Approximate values: calculated results with some random noise added.

Density functional theory with approximate r2SCAN puts the E_seg (relative to bulk Al0.5Ga0.5As) for the Be-on-Al or Be-on-Ga substitutional defect at the interface of Al0.5Ga0.5As on (001) GaAs (1.56×10¹⁴ per cm²) at -0.15 eV.
If approximate r2SCAN is used for the copper interstitial at the interface between Al0.25Ga0.75As and the GaAs(001) substrate (1.56×10¹⁴ per cm²), the resulting E_seg (relative to bulk GaAs) is about -0.1 eV.
Method: approximate r2SCAN; property: dopant segregation energy (interface minus Ge bulk); structure: Ge on (001)-oriented Si0.25Ge0.75 with Te occupying Ge or Si lattice sites at the interface (1.59×10¹⁴ per cm²) (remark: the alloy is an ordered stand-in); value: about -0.08 eV.
For Ge on (001)-oriented Si0.25Ge0.75 with N occupying Ge or Si lattice sites at the interface (1.59×10¹⁴ per cm²) (remark: another sort of site lies lower; the alloy is an ordered stand-in), we find the approximate HSE06 dopant segregation energy (interface minus Ge bulk) to be -0.19 eV.
Approximate r2SCAN predicts the dopant segregation energy (interface minus Si bulk) for Zn in place of Ge or Si at the interface of Ge on Si(001) (1.69×10¹⁴ per cm²) to be about -0.74 eV.
Going by approximate r2SCAN, the E_seg (relative to bulk Si0.75Ge0.25) for Te_Ge or Te_Si at the Si0.75Ge0.25/Si(110) interface (0.6×10¹⁴ per cm²) (remark: the alloy is an ordered stand-in) should be about 0.08 eV.
Approximate r2SCAN dopant segregation energy (interface minus Si bulk) for interstitial Cl at the Ge/Si(111) interface (1.95×10¹⁴ per cm²) (remark: another sort of site lies lower): about -0.30 eV.
The table lists the approximate HSE06 dopant segregation energy (interface minus Ge bulk) for Sb in place of Ge at the interface of GaAs on Ge(001) (1.55×10¹⁴ per cm²) as -0.07 eV.
Going by approximate r2SCAN, the dopant segregation energy (interface minus Si bulk) for N in place of Ge or Si at the interface of Si0.5Ge0.5 on Si(111) (1.95×10¹⁴ per cm²) (remark: another sort of site lies lower; the alloy is an ordered stand-in) should be -0.2 eV.
Checked the approximate r2SCAN E_seg (relative to bulk GaAs) for the Cd-on-Al or Cd-on-Ga substitutional defect at the interface of Al0.5Ga0.5As on (001) GaAs (1.56×10¹⁴ per cm²) and got 0.1 eV.
With approximate HSE06, the dopant segregation energy (interface minus Ge bulk) for GaAs on Ge(110) with Zn incorporated on Ge sites at the interface (1.46×10¹⁴ per cm²) is -0.14 eV.
Checked the approximate r2SCAN dopant segregation energy (interface minus Si bulk) for interstitial Na at the Ge/Si(110) interface (0.8×10¹⁴ per cm²) and got about -0.47 eV.
Property: E_seg (relative to bulk Si0.5Ge0.5); system: Be_Ge or Be_Si at the Si0.5Ge0.5/Si(001) interface (0.84×10¹⁴ per cm²) (remark: the alloy is an ordered stand-in); approximate r2SCAN value: about 0.09 eV.
Property: E_seg (relative to bulk In0.5Ga0.5P); system: the Ge-on-Ga or Ge-on-In substitutional defect at the interface of In0.5Ga0.5P on (001) GaAs (0.78×10¹⁴ per cm²); approximate r2SCAN value: -0.14 eV.
The dopant segregation energy (interface minus Si bulk) for Cu_i at the Si/Si0.75Ge0.25(001) heterointerface (1.66×10¹⁴ per cm²) (remark: the alloy is an ordered stand-in), according to approximate HSE06, is about -0.07 eV.
For the Al0.25Ga0.75N/GaN(0001) heterostructure with an interfacial N atom replaced by C (2.85×10¹⁴ per cm²), approximate r2SCAN gives the E_seg (relative to bulk GaN) as about -0.03 eV.
The approximate r2SCAN value of the E_seg (relative to bulk In0.5Ga0.5As) for Cd in place of Al, Ga or In at the interface of In0.5Al0.5As on In0.5Ga0.5As(001) (0.72×10¹⁴ per cm²) is about 0.04 eV.
For the AlAs/GaAs(001) heterostructure with an interfacial As atom replaced by Sb (0.78×10¹⁴ per cm²), the E_seg (relative to bulk AlAs) expected from approximate r2SCAN is about -0.4 eV.
